{"compound": "Be8 Co5 Sn2 Ti5", "space_group": "P4/mmm, no. 123", "method": "ML-r²SCAN", "rms Fermi velocity [×10⁵ m/s]": 2.79}